ML-DFT-r2SCAN gives LiYO2 (space group C2/c) an e⁻ polaron binding energy of 191 meV.
ML-r2SCAN+rVV10 and r2SCAN gives Ba2Ca4Se3S3 (space group P3m1) an e⁻ polaron binding energy of 61 meV.
ML-r2SCAN+rVV10 and r2SCAN predicts that Ba3Ca3As4P2 (space group P-62m) has an e⁻ polaron binding energy of 21 meV.
ML-DFT-r2SCAN gives Ag2SrSiO4 (space group Imm2) an e⁻ polaron binding energy of 91 meV.
ML-DFT-r2SCAN predicts that La2Hf2O5S2 (space group I4/mmm) has an e⁻ polaron binding energy of 125 meV.
ML-r2SCAN+rVV10 and r2SCAN gives Ba8Sn3GeO12F8 (space group Pnma) an e⁻ polaron binding energy of 152 meV.
ML-r2SCAN+rVV10 and r2SCAN gives francium bromide (space group Pm-3m) an e⁻ polaron binding energy of 41 meV.
ML-DFT-r2SCAN gives Sr2BaGaO4F (space group Fmmm) an e⁻ polaron binding energy of 129 meV.
ML-DFT-r2SCAN predicts that HfZn10Te8Se2S (space group C2/c) has an e⁻ polaron binding energy of 16 meV.
ML-DFT-r2SCAN gives BaPdTeS6 (space group P312) an e⁻ polaron binding energy of 22 meV.
ML-DFT-r2SCAN predicts that AgZnPSe4 (space group Pna2_1) has an e⁻ polaron binding energy of 18 meV.
ML-DFT-r2SCAN predicts that MgAgScSe3 (space group P3c1) has an e⁻ polaron binding energy of 56 meV.
ML-r2SCAN+rVV10 and r2SCAN predicts that K3ZnBr5 (space group I4/mcm) has an e⁻ polaron binding energy of 63 meV.
ML-DFT-r2SCAN gives InGaSbP (space group I-42d) an e⁻ polaron binding energy of 1 meV.
ML-DFT-r2SCAN predicts that NaRuPuO6 (space group P312) has an e⁻ polaron binding energy of 149 meV.
ML-r2SCAN+rVV10 and r2SCAN predicts that CuAlP2S6 (space group R3) has an e⁻ polaron binding energy of 22 meV.